Estimated by a model fitted to DFT

formula, functional, remark, result
P-3m1 Ni2In3 (0001)/R-3c Ga2O3 (0001) junction, estimated r²SCAN+rVV10, this method failed a lab check: work of separation, work per unit area to separate the interface into two free surfaces 1.3 J/m^2
Immm V3B4 (001)/R-3m HgIn (01-12) junction, estimated r²SCAN+rVV10, -, work per unit area to separate the interface into two free surfaces 2.9 J/m^2
I4/mmm TaNi2 (110)/Fm-3m Ca (110) junction, estimated r²SCAN+rVV10, -, work per unit area to separate the interface into two free surfaces 2.2 J/m^2
I4/m Zr5Te4 (100)/F-43m YPtSb (110) junction, estimated r²SCAN+rVV10, this method failed a lab check: work of separation, work per unit area to separate the interface into two free surfaces 0.8 J/m^2
P6_3/mmc Hf (0001)/Fd-3m LuIr2 (100) junction, estimated r²SCAN+rVV10, -, work per unit area to separate the interface into two free surfaces 4.7 J/m^2
Fm-3m ThP (100)/P2_13 ZrOS (100) junction, estimated r²SCAN+rVV10, this method failed a lab check: work of separation, work per unit area to separate the interface into two free surfaces 2 J/m^2
P-3m1 Sb2Te (0001)/I4/mmm Dy2O2Te (101) junction, estimated r²SCAN+rVV10, this method failed a lab check: work of separation, work per unit area to separate the interface into two free surfaces 0.3 J/m^2
Ga(010) on ZrSi(111) (FeB structure), estimated r²SCAN+rVV10, "this method has passed no lab check, and failed one on pairs that react", reversible work per unit area to separate the interface into two free surfaces 2.3 J/m^2